Values estimated by a neural network for materials that may not exist (not simulated directly):

Compound & Space group & Method & Estimated band gap [eV] \\
\hline
AgCSeO$_3$F$_3$ & R$\bar{3}$, No. 148 & an ML model of an optimally tuned hybrid with spin-orbit coupling & 5.45 \\
Ca$_2$GaNbO$_6$ & C2/m, No. 12 & ML-DFT-HSE06 & 5.08 \\
LiPt2Se4 & P2/m & ML-DFT-HSE06 & 0.99 \\
KAlTeS & C2/c, No. 15 & ML-DFT-HSE06 & 3.40 \\
NaInPaBr$_6$ & P$\bar{3}$1c, No. 163 & ML-DFT-HSE06 & 3.15 \\
CsNaAgTeCl & P6$_3$, No. 173 & ML-DFT-HSE06 & 2.02 \\
Sr$_3$Sn$_2$O$_5$S$_2$ & I4/mmm, No. 139 & ML-DFT-HSE06 & 2.10 \\
Zn2PtZrO6 & C2/m & ML-DFT-HSE06 & 3.46 \\
K$_8$Na$_3$Ag$_9$Os$_4$Se$_{24}$ & P$\bar{1}$, No. 2 & ML-DFT-HSE06 & 0.54 \\
Zr2CoCuSn2 & P-4m2 & ML-DFT-HSE06 & 0.51 \\
Cu$_2$MnTi$_2$O$_8$ & C2/m, No. 12 & ML-GW (G₀W₀@r2SCAN) & 1.98 \\
Sc$_7$PbB$_{24}$O$_{48}$ & P1, No. 1 & ML-DFT-HSE06 & 2.16 \\